All results below come from a machine-learned surrogate that estimates what the named method would give; none is a calculation or measurement. Some random noise has been added.

We report the estimated HSE06 hybrid DFT E_bind (positive if bound) for neutral defects for the (Ru_i + P_Hf) complex in HfSiO4 (hafnium silicate) (I41/amd, tetragonal) as about 4.4 eV.
Going by estimated HSE06 hybrid DFT, the binding energy Eb for neutral defects (positive means attraction) for an oxygen–bismuth defect pair (Oᵢ–Bi_S) in 2H-WS₂ (P6₃/mmc) should be 0.3 eV.
Estimated E_b (neutral defects, positive if bound) for interstitial Hf paired with interstitial Au in zinc-blende BAs (estimated HSE06 hybrid DFT): about 1.9 eV.
The binding energy Eb (neutral defects, positive if bound) obtained with estimated HSE06 hybrid DFT for Co at an interstitial site adjacent to a missing Si atom in zircon-type hafnium orthosilicate is 10.6 eV.
Modelling the S-Zr pair (S(O)–Zr(i)) in zircon-type ZrSiO4 with estimated HSE06 hybrid DFT, one finds that the pair binding energy (neutral defects, > 0 is attractive) is about 0.4 eV.
The estimated HSE06 hybrid DFT number for the binding energy for neutral defects (energy released on pairing) of Bi on O's site next to interstitial Al in rutile GeO2 (P42/mnm) is 0.2 eV.
When a B–Li defect pair (B_i–Li_i) in CuAu-I ordered InGaAs2 (modeled as an ordered alloy) is treated with estimated HSE06 hybrid DFT, the E_bind for neutral pair from neutral constituents (positive means attraction) is 1.2 eV.
For reference, the estimated HSE06 hybrid DFT binding energy Eb (isolated defects minus complex) for neutral pair from neutral constituents for the O-W pair (O(F)–W(i)) in cubic CaF2 is about 6.7 eV.
System: Be_In-Cl_i in CuAu-I ordered In0.5Ga0.5As (#115, atomically ordered alloy); functional: estimated HSE06 hybrid DFT; binding energy (positive if they attract) (between neutral defects): 0.8 eV.
Here the defect-pair binding energy (all species neutral, positive for attraction) for a defect pair in ML WS2 with magnesium on the W sublattice next to one lithium atom adsorbed on the sheet is given by estimated HSE06 hybrid DFT as 2.3 eV.
Result for a Cu_i-Cl_i pair in CuAu-I ordered In0.5Ga0.5As (P-4m2, #115, an ordered alloy), estimated HSE06 hybrid DFT level, binding energy (positive if they attract) (between neutral defects): 0.58 eV.
In this work, the binding energy (neutral defects, positive = bound) for B on Cd's site next to interstitial Au in zinc-blende CdTe (F-43m) at the estimated HSE06 hybrid DFT level is about 0.8 eV.
The value we adopt for the estimated HSE06 hybrid DFT defect-pair binding energy (all species neutral, positive for attraction) of the Ag_W substitutional defect immediately neighbouring an adsorbed platinum atom in ML WSe2 is 2.2 eV.
In the estimated HSE06 hybrid DFT description of a platinum–platinum defect pair (Pt_Hf–Pt_Zr) in monoclinic ordered Hf₀.₅Zr₀.₅O₂ (Pc, compositionally ordered alloy), the binding energy E_b (neutral defects, > 0 is attractive) is about 0.53 eV.
Property: complex binding energy (neutral pair from neutral constituents, energy released on pairing); system: the Ti_Cu–Li_Cu complex in Cu₂O (copper(I) oxide) (Pn3̄m); estimated HSE06 hybrid DFT value: 0.9 eV.
